Estimates, from a fitted model

For each compound: ML-estimated elastic constant C12 [GPa]; ML-estimated volume per atom [Å³/atom]
Sr7Si(BO3)6: 35 12.89
CoFeO2: 120 10.51
SiIrO4: 120 10.17
Na2PtBr6 (disodium hexabromoplatinate): 13 28.7
Sb5.12Mo3Se1.88 (Im-3m): 74 21.3
PrEr: 27 32.2
Ca3In2Ge3O12: 90 12.41
KCsCl2: 7.9 34.9
Mn3Al2Ge3O12: 120 10.37
Cr3Sb: 59 14.61
hexagonal Pt3Ce (#194): 130 17.89
AuFe3: 110 13.71
SiMo5O2: 190 12.93
AlKSe2: 16 28.3
AlCoEr: 56 17.71